Surrogate-model predictions

ScB2(0001) [P6/mmm] on top of MgCN2(01-12) [R-3m] | ML-predicted r2SCAN+rVV10 (remark: this method failed a lab check: work of separation) | work of interfacial separation 1.14 J m⁻²
ZnTe(100) [F-43m] on top of NaCl(100) [Fm-3m] | ML-predicted r2SCAN+rVV10 | work of interfacial separation 0.23 J m⁻²
NbAs(103) [I41md] on top of Ag2SO4(111) [Fddd] | ML-predicted r2SCAN+rVV10 (remark: this method failed a lab check: work of separation) | work of interfacial separation 1.08 J m⁻²
TmIn3(100) [Pm-3m] on top of Ga4GeO8(201) [C2/m] | ML-predicted r2SCAN+rVV10 (remark: this method failed a lab check: work of separation) | work of interfacial separation 1.91 J m⁻²
MnIr(112) [P4/mmm] on top of Ta2C(0001) [P-3m1] | ML-predicted r2SCAN+rVV10 | work of interfacial separation 4.91 J m⁻²
I41/amd YSi2(001) on P63/mmc Hf(0001) | ML-predicted r2SCAN+rVV10 | work of interfacial separation 3.88 J m⁻²
HfW2(110) [Fd-3m] on top of LuNiSb(110) [F-43m] | ML-predicted r2SCAN+rVV10 (remark: this method failed a lab check: work of separation) | work of interfacial separation 3.4 J m⁻²
YPt2(110) [Fd-3m] on top of GdTaO4(001) [P2/c] | ML-predicted r2SCAN+rVV10 (remark: this method failed a lab check: work of separation) | work of interfacial separation 1.81 J m⁻²
I4/mmm Hf3Te2(001) on R-3 MnTiO3(0001) | ML-predicted r2SCAN+rVV10 (remark: this method failed a lab check: work of separation) | work of interfacial separation 0.52 J m⁻²
Imma Ca3GeO(121) on I4/mmm CaO2(001) | ML-predicted r2SCAN+rVV10 | work of interfacial separation 3.03 J m⁻²
PtSe2(0001) [P-3m1] on top of TmTl(100) [Pm-3m] | ML-predicted r2SCAN+rVV10 | work of interfacial separation 2.59 J m⁻²
Ir(001) on PbF2(111) (fluorite structure) | ML-predicted r2SCAN+rVV10 (remark: this method failed a lab check: a work of adhesion's change between two substrates) | work of separation (WoS) 1.03 J m⁻²
Ba2BiSbO6(01-12) [R-3] on top of LaSeF(10-10) [P63/mmc] | ML-predicted r2SCAN+rVV10 | work of interfacial separation 0.8 J m⁻²
Nb2GaC(0001) [P63/mmc] on top of Tb(10-10) [P63/mmc] | ML-predicted r2SCAN+rVV10 | work of interfacial separation 3.24 J m⁻²
Ag3AsS4(010) [Pmn21] on top of MgTe(10-10) [P63mc] | ML-predicted r2SCAN+rVV10 | work of interfacial separation 0.48 J m⁻²
V(110)/BeAl2O4(101) (olivine structure) | ML-predicted r2SCAN+rVV10 (remark: this method failed a lab check: a work of adhesion's change between two substrates) | work of separation (WoS) 2.18 J m⁻²
YMg(100) [Pm-3m] on top of TiAl3(101) [I4/mmm] | ML-predicted r2SCAN+rVV10 | work of interfacial separation 2.75 J m⁻²
TaNi3(001) [Pmmn] on top of CoPt(001) [P4/mmm] | ML-predicted r2SCAN+rVV10 | work of interfacial separation 4.32 J m⁻²
WS2(0001) [P63/mmc] on top of SrTa2O6(100) [Pnma] | ML-predicted r2SCAN+rVV10 | work of interfacial separation 0.34 J m⁻²
TaMoN(001) [P4/nmm] on top of Sr2ZnN2(001) [I4/mmm] | ML-predicted r2SCAN+rVV10 (remark: this method failed a lab check: work of separation) | work of interfacial separation 1.04 J m⁻²
Nb2Se9(001) [P-1] on top of MgS(100) [Fm-3m] | ML-predicted r2SCAN+rVV10 | work of interfacial separation 0.24 J m⁻²
Y2BiO2(103) [I4/mmm] on top of HoHg(100) [Pm-3m] | ML-predicted r2SCAN+rVV10 | work of interfacial separation 1.96 J m⁻²
Pm-3m HoRh(100) on R-3m PdCoO2(0001) | ML-predicted r2SCAN+rVV10 | work of interfacial separation 5.51 J m⁻²
C2 Ni5Ge3(110) on Pmn21 Ag3AsS4(110) | ML-predicted r2SCAN+rVV10 (remark: this method failed a lab check: work of separation) | work of interfacial separation 1.65 J m⁻²
Pd2Ge(11-21) [P-62m] on top of Hf2Te(001) [C2/m] | ML-predicted r2SCAN+rVV10 | work of interfacial separation 1.84 J m⁻²
Ta2B(101) [I4/mcm] on top of TaO2(101) [P42/mnm] | ML-predicted r2SCAN+rVV10 | work of interfacial separation 3.42 J m⁻²
Pm-3m BaMoO3(111) on Im-3m V(100) | ML-predicted r2SCAN+rVV10 | work of interfacial separation 3.29 J m⁻²
LiTl(110) [Pm-3m] on top of Ca2Ge(001) [Pnma] | ML-predicted r2SCAN+rVV10 (remark: this method failed a lab check: work of separation) | work of interfacial separation 0.94 J m⁻²
CdS(110) [F-43m] on top of Cu2GeS3(010) [Cc] | ML-predicted r2SCAN+rVV10 | work of interfacial separation 0.49 J m⁻²
NiSi2(110) [Fm-3m] on top of ZrMo2(110) [Fd-3m] | ML-predicted r2SCAN+rVV10 | work of interfacial separation 4.14 J m⁻²
BaTiO3(100) [P4mm] on top of PrScO3(101) [Pnma] | ML-predicted r2SCAN+rVV10 | work of interfacial separation 2.52 J m⁻²
PdTe2(0001) [P-3m1] on top of GeO2(100) [P42/mnm] | ML-predicted r2SCAN+rVV10 (remark: this method failed a lab check: work of separation) | work of interfacial separation 0.29 J m⁻²